Machine-learning estimates for known or invented materials:

KAl5P4Te2 (I-4m2), at 300 K
functional: ML-r2SCAN+rVV10
isotopically pure lattice thermal conductivity: 5.3 W/mK

titanium pyrophosphate (P2₁)
functional: ML-DFT (r2SCAN)
compression modulus: 77 GPa

Cu₄Hf₃O₁₀(51-1) surface (C2)
functional: ML-DFT (r2SCAN)
valence band maximum below the vacuum level: 5.69 eV

NiAl(110)/La-terminated La₂SiO₅(010) stack
functional: ML-r2SCAN+rVV10 with HSE06 band edges
φBn: 2.22 eV

InGaAs (In fraction 0.625)/Al₀.₆₂₅Ga₀.₃₇₅As₀.₅Sb₀.₅ heterostructure on a (001) GaSb substrate
functional: ML-HSE06+SOC
remark: this method failed a lab check
valence band lineup (In₀.₆₂₅Ga₀.₃₇₅As measured from Al₀.₆₂₅Ga₀.₃₇₅As₀.₅Sb₀.₅): -0.05 eV

Si₀.₇₆Y₀.₁₅Al₀.₀₉O₁.₃N₀.₃₉ glass
functional: ML-DFT (r2SCAN)
remark: a learned potential made the glass
formation energy per atom: -2.56 eV atom⁻¹

GaV3N2 (P63/mmc), (10-11) surface
functional: ML-DFT (r2SCAN)
work function φ: 3.91 eV

Sr₄Ca₄Bi₂SbAsI₄ (P-1)
functional: ML-r2SCAN+rVV10
predicted VBM–CBM gap: 1.42 eV